1. NiPt₅Mg₂ in I4/mmm: ML-r2SCAN density of states at the Fermi level with spin-orbit coupling 0.72 per eV per atom
2. RbCs₂AsBr₆ in Fm-3m: ML-r²SCAN+SOC valence-band linear Rashba/Dresselhaus spin-splitting coefficient 0.0000 eV Å